Learned estimates of DFT results for known or invented materials:

Formula, Method, Remark, Formation energy [eV per atom]
a-Ga₀.₄₇In₀.₀₅Te₀.₂₄Se₀.₂₄, ML-r2SCAN+rVV10, a learned potential made the glass, -0.4
a-Y₀.₃Zn₀.₂₂B₀.₄₁H₀.₀₇ (density 2.339 g/cm³), ML-r2SCAN+rVV10, a learned potential made the glass, -0.2
"a-AlGaOxNy (Al:Ga = 65:35, O:N = 77:23)", ML-r2SCAN+rVV10, a learned potential made the glass, -2.4
amorphous Zr44La21Si20Hf15 oxide, ML-r2SCAN+rVV10, a learned potential made the glass, -3.6
amorphous Ge31As28P4Te37, ML-r2SCAN+rVV10, a learned potential made the glass, 0.1
a-Ge₀.₂As₀.₃₅Te₀.₄₅, ML-r2SCAN+rVV10, a learned potential made the glass, 0.1
amorphous As41Te49Se10, ML-r2SCAN+rVV10, a learned potential made the glass, 0.1
a-Si₀.₇₆B₀.₁₇Hf₀.₀₇O₁.₉₁₅, ML-r2SCAN+rVV10, a learned potential made the glass, -2.9
a-MgOxNy (O:N = 60:40), ML-r2SCAN+rVV10, a learned potential made the glass, -1.7
amorphous Fe73Si10Hf17, ML-r2SCAN, a learned potential made the glass, -0.1
"a-SiBAlOxNy (Si:B:Al = 88:8:4, O:N = 77:23)", ML-r2SCAN+rVV10, a learned potential made the glass, -2.4
amorphous Si75Y22P3 oxide, ML-r2SCAN+rVV10, a learned potential made the glass, -3.1
amorphous C30B41Si29 at 2.629 g/cm³, ML-r2SCAN+rVV10, a learned potential made the glass, 0.2
amorphous Ni81Zr12Al7 oxide, ML-r2SCAN+rVV10, a learned potential made the glass, -2.0
a-Sn₀.₃₃Ga₀.₂₅Al₀.₂₂W₀.₂O₁.₉₆₅, ML-r2SCAN+rVV10, a learned potential made the glass, -2.2
a-Fe₀.₅₈Ta₀.₀₂B₀.₄, ML-r2SCAN, a learned potential made the glass, 0.0
amorphous Si92N8 at 2.271 g/cm³, ML-r2SCAN+rVV10, a learned potential made the glass, 0.1
a-Si₀.₄₈Li₀.₂₁Ta₀.₁₉Ca₀.₁₂O₁.₆₆, ML-r2SCAN+rVV10, a learned potential made the glass, -3.0
Fe₀.₅₆Co₀.₃Zr₀.₁₄ metallic glass, ML-r2SCAN, a learned potential made the glass, 0.0
a-Zn₀.₅₃In₀.₃₇Sn₀.₁O₁.₂₈, ML-r2SCAN+rVV10, a learned potential made the glass, -1.7
a-Y₀.₄₄Ag₀.₀₅S₀.₅₁, ML-r2SCAN+rVV10, a learned potential made the glass, -2.0
a-Ge₀.₅₁Hf₀.₂₄Nb₀.₁₈Si₀.₀₇O₂.₀₉, ML-r2SCAN+rVV10, a learned potential made the glass, -2.5
amorphous Zn40Ga36Al14In10 oxide, ML-r2SCAN+rVV10, a learned potential made the glass, -2.0
amorphous Ta45Hf38Zr17 oxide, ML-r2SCAN+rVV10, a learned potential made the glass, -3.4
"non-crystalline LiOH (atomic ratio Li:O:H = 39:44:17, 2.481 g/cm3)", ML-r2SCAN+rVV10, a learned potential made the glass, -1.7
a-Ti₀.₇₁H₀.₂₉ (density 2.145 g/cm³), ML-r2SCAN+rVV10, a learned potential made the glass, -0.1
amorphous Si16As8Sb6Ag70, ML-r2SCAN+rVV10, a learned potential made the glass, 0.2
a-Ge₀.₂₈Sb₀.₂₆S₀.₄₆, ML-r2SCAN+rVV10, a learned potential made the glass, -0.1
a-Ti₀.₅Ta₀.₄₅In₀.₀₅O₂.₂, ML-r2SCAN+rVV10, a learned potential made the glass, -3.1
amorphous Zr36Hf32B22Nb10 oxide, ML-r2SCAN+rVV10, a learned potential made the glass, -3.4
"a-SiCaYOxNy (Si:Ca:Y = 72:17:11, O:N = 95:5)", ML-r2SCAN+rVV10, a learned potential made the glass, -3.0
a-Zr₀.₅₁Bi₀.₄Nb₀.₀₉O₁.₈₄₅, ML-r2SCAN+rVV10, a learned potential made the glass, -2.7